Estimates, from a fitted model

For each compound: ML-estimated highest optical phonon frequency [cm⁻¹]; ML-estimated room-temperature thermal conductivity [W/(m K)]; ML-estimated formation enthalpy [eV/atom]; ML-estimated Debye temperature [K]
Sr2OsCu6Ca 247 26 -0.02 224
CaH2CBr0.06Cl0.94O3 3231 1.8 -1.77 367
P0.2V1.8Cd2O7 999 2.4 -2.06 362
K8C2PbO10 1196 1.2 -1.76 271
O0.83Sn0.17 1123 3.9 -0.70 325
Ti3Tb2P4 382 10 -1.42 407
Sn7Pr2Cl2O17 796 2.8 -2.22 350
NiSbS3 381 2.0 -0.37 250
HfMoSb3.8Si0.2 295 4.7 -0.34 293
Zr1.0104Sn0.0019Ru0.0078Si0.9709P0.0073O4 1004 11 -3.50 717
KTaS3 427 1.2 -1.27 222
PdCuO3 620 8 -0.55 373
Bi2PdSeO6 797 1.7 -1.08 216
HfGaLi2 406 23 -0.34 321
RbSi2Au 531 2.2 -0.12 203
VO2Cl 962 3.2 -2.02 298
F 1108 2.3 -0.22 157
Sb2As2Ir2Se11 261 2.0 -0.28 190
NiFeSi2O6 1038 4.4 -2.44 575
Ni3Na2S4 383 3.4 -0.74 307
Tl4Fe3NdO12 643 2.4 -1.55 353
Cs3NbSe8 309 0.54 -0.91 136
NdLiTiC4 1305 16 -0.37 480
LaNaSb2 177 10 -0.94 218
Cu2Sr2Si3H4O12 (P2_1/m) 2286 2.4 -2.31 452
Rb2NaInH6 1452 1.5 -0.22 261
CaO2 897 5.5 -2.26 556
FeTe3Sn 217 1.5 -0.21 162
Pb2AgIO6 691 0.8 -0.74 212
FeS6Sm2Zr (P2_1/c) 361 1.1 -1.83 310
O7Ru2Tm2 715 3.6 -2.52 457
Gd2SeAs2 227 5.0 -1.56 246